Machine-learning estimates, not calculations

ML-estimated r2SCAN+rVV10 gives Pm-3n V3Si(110) on Cmcm Pd3S(110) an interface separation energy of 5.06 J/m².
ML-estimated r2SCAN+rVV10 gives the hexagonal VB₂(10-11)/tetragonal MnF₂(100) interface (remark: this method failed a lab check: work of separation) an interface separation energy of 0.94 J/m².
ML-estimated r2SCAN+rVV10 predicts that the tetragonal Sn(100)/rhombohedral PtCoO₂(11-20) interface has an interface separation energy of 2.06 J/m².
ML-estimated r2SCAN+rVV10 predicts that the cubic Au(110)/cubic Rb₂PtCl₆(110) interface (remark: this method failed a lab check: work of separation) has an interface separation energy of 0.45 J/m².
ML-estimated r2SCAN+rVV10 predicts that the cubic YbHg(111)/cubic Mg₂Si(110) interface (remark: this method failed a lab check: work of separation) has an interface separation energy of 1.62 J/m².
ML-estimated r2SCAN+rVV10 predicts that the tetragonal BPO₄(100)/cubic LiI(100) interface has an interface separation energy of 0.28 J/m².
ML-estimated r2SCAN+rVV10 gives the cubic NiAl(110)/cubic MgTe₂(110) interface (remark: this method failed a lab check: work of separation) an interface separation energy of 1.34 J/m².
ML-estimated r2SCAN+rVV10 gives the cubic PbS(111)/hexagonal Li₃P(0001) interface an interface separation energy of 1.06 J/m².
ML-estimated r2SCAN+rVV10 predicts that Imma BaAg2(011) on Pnma PtSi(100) has an interface separation energy of 2.12 J/m².
ML-estimated r2SCAN+rVV10 gives P-3m1 HfTe2(0001) on P63mc CdS(0001)B (remark: this method failed a lab check: work of separation) an interface separation energy of 0.38 J/m².
ML-estimated r2SCAN+rVV10 gives the tetragonal CoGa₃(100)/cubic TaC(100) interface an interface separation energy of 1.8 J/m².
ML-estimated r2SCAN+rVV10 predicts that the orthorhombic Nb₂C(100)/orthorhombic Mo₂C(010) interface has an interface separation energy of 5.02 J/m².
ML-estimated r2SCAN+rVV10 gives the hexagonal TaB₂(0001)/cubic CdTe(111)A interface (remark: this method failed a lab check: work of separation) an interface separation energy of 2.11 J/m².
ML-estimated r2SCAN+rVV10 predicts that a film of Al(111) on NbN(110) (remark: this method has passed no lab check, and failed one on pairs that react) has a work of interfacial separation per unit area of 3.2 J/m².
ML-estimated r2SCAN+rVV10 gives Fm-3m HfB12(110) on Fm-3m Co(110) an interface separation energy of 4.97 J/m².
ML-estimated r2SCAN+rVV10 predicts that the cubic CuAu₃(110)/hexagonal Ti(10-10) interface has an interface separation energy of 4.14 J/m².